Provenance: each value below was estimated by a machine-learned model emulating the named method, and none was calculated or measured. Some random noise has been added.

For the binding energy Eb (> 0 is attractive) for neutral pair from neutral constituents of the tin-vacancy pair (Sn(Zn)–Va(Zn)) in zinc-blende ZnS, ML-predicted HSE06 yields 4.8 eV.
In the ML-predicted HSE06 description of interstitial Cu next to interstitial Nb in cubic Sc2O3 (Ia-3), the binding energy (positive if they attract) (between neutral defects) is about 0.8 eV.
The binding energy Eb for neutral defects (positive if bound) obtained with ML-predicted HSE06 for the copper–molybdenum complex (Cu(Ga)–Mo(Ga)) in zinc-blende GaAs is 0.5 eV.
Here the binding energy (positive if they attract) (between neutral defects) for P on Hf's site next to interstitial Ru in HfSiO4 (I41/amd) is given by ML-predicted HSE06 as 4.37 eV.
The complex binding energy (positive = bound) for neutral defects for a Ti atom occupying a Ga lattice site neighboring a Pt atom occupying a Ga lattice site (TiGa–PtGa) in GaAs (gallium monoarsenide), according to ML-predicted HSE06, is about 0.4 eV.
With ML-predicted HSE06, the pair binding energy (neutral pair from neutral constituents, positive means attraction) for a Hf–Te defect pair (Hf_{Si}–Te_{O}) in alpha-quartz silicon dioxide (P3221, no. 154) is 0.57 eV.
With exchange and correlation described by ML-predicted HSE06, the E_bind (neutral pair from neutral constituents, positive means attraction) for palladium at an interstitial site complexed with arsenic substituting for zinc in zinc selenide (ZnSe) is 2.00 eV.
With ML-predicted HSE06, the binding energy (positive if they attract) (between neutral defects) for the P_O-O_i associate in rutile tin(IV) oxide (P42/mnm) is 2.9 eV.
For the complex formed by hafnium incorporated on the indium sublattice and the indium vacancy in bixbyite diindium trioxide, the association energy (neutral defects, positive if bound) at the ML-predicted HSE06 level of theory is 1.53 eV.
For the complex formed by an Ag interstitial defect and a Pt interstitial defect in beta-Ga2O3 (No. 12), the ML-predicted HSE06 pair binding energy (positive = bound) for neutral defects is 0.83 eV.
